Estimated by a model fitted to DFT

When the B_{In}-Ga_{O} complex in bixbyite indium oxide (Ia-3) is calculated with surrogate HSE06 hybrid DFT, the pair binding energy (> 0 is attractive) for B_{In}^{0} + Ga_{O}^{5+} ⇌ (B_{In}–Ga_{O})^{5+} is 2.17 eV.

When the As_{Zr}-Cu_{i} complex in monoclinic zirconia is calculated with ML-HSE06 hybrid DFT, the pair binding energy (> 0 is attractive) for As_{Zr}^{3-} + Cu_{i}^{1-} ⇌ (As_{Zr}–Cu_{i})^{4-} is 0.77 eV.

We ran ML-predicted HSE06 hybrid DFT on the Sn_{Mo}-W_{Mo} complex in molybdenite (molybdenum disulfide) (P63/mmc) (remark: shallow levels aren't counted) and found that its E(0/1−) - E_VBM is 0.18 eV.

We ran ML-HSE06 hybrid DFT on the B_{Si}-V_{Si} complex in β-silicon nitride (remark: shallow levels aren't counted) and found that its E(1−/2−) - E_VBM is 1.78 eV.

When diffusion of the Y_{Ni}-V_{Ni} complex in orthorhombic nickel monosilicide is calculated with surrogate r2SCAN meta-GGA, the migration barrier is 2.63 eV.

When the P_{Mg}-Sc_{Mg} complex in rock-salt magnesium oxide is calculated with estimated HSE06 hybrid DFT, the pair binding energy (> 0 is attractive) for P_{Mg}^{2-} + Sc_{Mg}^{0} ⇌ (P_{Mg}–Sc_{Mg})^{2-} is 1.62 eV.

We ran ML-predicted HSE06 hybrid DFT on the As_{N}-C_{i} complex in hexagonal gallium nitride (remark: shallow levels aren't counted) and found that its E_CBM - E(0/1−) is 0.23 eV.

We ran ML-predicted HSE06 hybrid DFT on the Hf_{La}-Mo_{La} complex in A-type lanthanum oxide and found that its pair binding energy (> 0 is attractive) for neutral pair from neutral constituents is 0.96 eV.

When Fe on Ge's site next to P on O's site in rutile GeO2 (P42/mnm) is calculated with ML-predicted HSE06 hybrid DFT (remark: shallow levels aren't counted), the E(5+/4+) - E_VBM is 0.51 eV.

When interstitial N next to interstitial Ni in monoclinic HfO2 (P21/c) is calculated with surrogate HSE06 hybrid DFT, the pair binding energy (> 0 is attractive) for EF at midgap is 0.97 eV.

When the Se_{C}-V_{Si} complex in 4H-silicon carbide (P63mc) is calculated with ML-predicted HSE06 hybrid DFT (remark: shallow levels aren't counted), the E(1+/0) - E_VBM is 1.28 eV.

When Al on Zn's site next to P on Zn's site in InGaZnO4 (P2/m) (an ordered alloy) is calculated with surrogate HSE06 hybrid DFT, the pair binding energy (> 0 is attractive) for neutral pair from neutral constituents is -0.23 eV.